{"formula": "orthorhombic Ag6MoF12", "sg": "Cmce", "case": "(131) surface", "xc": "ML-r²SCAN", "directionally averaged tensile surface stress [N/m]": 0.06}
{"formula": "tetragonal Bi2PtO4", "sg": "P4/ncc", "xc": "ML-r²SCAN + SOC", "energy separation of the spin-split conduction bands [meV]": 0.0}
{"formula": "ZrAlIn2Pd2Au2", "sg": "Fmmm", "xc": "ML-r²SCAN", "⟨ε2^inter⟩ (800–2500 nm)": 35.6}
{"formula": "Mg4UON4", "sg": "I4/m", "case": "(110) surface", "xc": "ML-r²SCAN", "estimated Eg(surface) [eV]": 1.32}
{"formula": "orthorhombic CaRh2Si2", "sg": "Pmmn", "xc": "ML-r²SCAN", "elastic constant C66 [GPa]": 71.8}
{"formula": "TiGaIrO6", "sg": "P-31c", "xc": "ML-r²SCAN", "elastic constant C12 [GPa]": 171}
{"formula": "orthorhombic CrMnB3", "sg": "Cmcm", "xc": "ML-PBEsol", "absolute DOS spin polarization at EF [%]": 3.1}
{"formula": "AgMnO4", "sg": "I41/a", "xc": "ML-r²SCAN", "vibrational contribution to the free energy at 1000 K [meV per atom]": -266}
{"formula": "monoclinic Se2O", "sg": "C2", "xc": "ML-r²SCAN+rVV10 and r²SCAN", "largest squared thickness coupling factor [%]": 25.80}
{"formula": "MnGaSi", "sg": "Fdd2", "xc": "ML-r²SCAN", "minimum lattice thermal conductivity [W/(m K)]": 1.40}
{"formula": "monoclinic Rb2Li2CeO4", "sg": "C2/m", "xc": "ML-r²SCAN", "ρ_calc [g/cm3]": 4.55}
{"formula": "monoclinic SrZn2Si8N12", "sg": "Cc", "xc": "ML-r²SCAN shifted to the HSE06 gap", "birefringence at a wavelength of 589 nm": 0.037}
{"formula": "monoclinic CsCoHfTe3", "sg": "P2_1/m", "xc": "ML-r²SCAN shifted to the HSE06 gap", "589 nm refractive index": 3.17}
{"formula": "monoclinic Zn2Ge3O8", "sg": "Pc", "xc": "ML-r²SCAN", "V/N [Å³ per atom]": 10.23}
{"formula": "tetragonal RhSbNd2", "sg": "I4/mmm", "xc": "ML-r²SCAN", "E-modulus [GPa]": 80}
{"formula": "trigonal Mg3Cu2Pt", "sg": "P-3m1", "xc": "ML-r²SCAN", "Fermi-level density of states g(EF) in the presence of SOC [per eV per atom]": 0.307}
{"formula": "orthorhombic CuZrSi", "sg": "Amm2", "xc": "ML-r²SCAN", "hyperbolic bandwidth [eV]": 0.000}
{"formula": "hexagonal LaSeCl", "sg": "P6_3/mmc", "xc": "ML-r²SCAN shifted to the HSE06 gap", "zero-frequency electronic refractive index": 2.35}
{"formula": "orthorhombic Ba4Ca3La2CuIr2", "sg": "Cmcm", "xc": "ML-r²SCAN", "ε1 at 633 nm": -4.4}
{"formula": "cubic Fe7InN2", "sg": "Fm-3m", "xc": "ML-r²SCAN", "mean sound velocity vm [km s⁻¹]": 3.42}
{"formula": "triclinic CaSn2F6", "sg": "P-1", "xc": "ML-r²SCAN+rVV10 and r²SCAN", "polaron binding energy E_pol (electron) [meV]": 199}
{"formula": "monoclinic Sc2S3", "sg": "P2_1/c", "xc": "ML-r²SCAN and r²SCAN+rVV10", "highest polar LO phonon frequency [1/cm]": 415}
{"formula": "Sc/β-Ga2O3(-201) contact", "xc": "ML-r²SCAN with HSE06 band edges", "remark": "this method failed a lab check", "Schottky barrier Φp [eV]": 4.32}
{"formula": "orthorhombic YNb4Cu2Ni9", "sg": "Pmn2_1", "xc": "ML-r²SCAN", "A^U": 0.36}